Surrogate-model predictions for possibly hypothetical materials (not first-principles results):

orthorhombic AlY (150) (Cmcm, no. 63) | ML-r2SCAN | work function: 3.55 eV
monoclinic LiPt3 (10-1) (C2/m, no. 12) | ML-r2SCAN | work function: 4.63 eV